Machine-learning estimates (not calculations):

At the ML-HSE level, Zn on Ti's site in In2ZnTiO6 (P21/c) (remark: further charges may be stable) shows a (0/−1) acceptor level above the valence band of 0.73 eV.